# Neural-network predictions for known or invented materials (not calculations)

With ML-r²SCAN, we obtain for MgCdSn2P4 (P21212) an E_f of -0.29 eV per atom. Calculations on the SrSnO3/LaSc0.5Ga0.5O3 interface, pseudomorphic on Sr0.5Pb0.5TiO3(001) with an ML model of a dielectric-dependent hybrid with spin–orbit coupling (remark: this method failed a lab check) yield a valence band step from the second layer to the first layer of -0.74 eV. With ML-r²SCAN+rVV10, we obtain for SrZn5Te4Pb2Se4 (P-3m1) a shear modulus of elasticity of 23.0 GPa. Calculations on Ru and Mg on each other's sites in MgRuO3 (R-3) (charge: 0) with ML-r²SCAN yield a site-exchange energy for two neighboring atoms of 1.67 eV. Calculations on a Cs_Rb center in NpSrRb2As2S7 (P2/m, #10) (Δμ at the growth limit of lowest defect ΔHf) with ML-r²SCAN+rVV10 with HSE06 band edges (remark: further charges may be stable) yield an E_form (EF at midgap) of 0.14 eV. Calculations on Pt3TlZr3Se3 (C2/m, #12) with ML-r²SCAN yield a bulk resistivity at room temperature of 118 μΩ-cm. Calculations on a-Pb0.56Zr0.18Nb0.18Bi0.08O1.49 with ML-r²SCAN (remark: a learned potential made the glass) yield a static relative permittivity of 22.8. With ML-r²SCAN+rVV10, we obtain for LiPt12 (Pmm2) a B0 of 253 GPa. With ML-DD-RSH-CAM, we obtain for C on Bi's site in Sr2MgBiSb (Cmc21) (remark: further charges may be stable) a (-/0) charge transition level above the VBM of 0.54 eV. With ML-r²SCAN, we obtain for GaAgAu2 (Pmmn, #59) an E_f of -0.10 eV per atom. With ML-r²SCAN, we obtain for Mn3ScLa12 (P4/mmm, #123) an E_f of 0.08 eV per atom. With ML-r²SCAN, we obtain for KMg6BF16 (P2/m, #10) an E_f of -3.65 eV per atom.